According to ML-r2SCAN+rVV10 with HSE06 band edges, the Ru(0001)/1L PtS2 contact (remark: this method failed a lab check) has a ΦBn of 1.3 eV.